Surrogate-model predictions

When the nitrogen–manganese complex (N_O–Mn_i) in ferroelectric orthorhombic hafnium(IV) oxide is calculated with ML-predicted HSE06, the binding energy Eb (> 0 is attractive) for N_O^0 + Mn_i^+3 → (N_O–Mn_i)^+3 is 1.51 eV.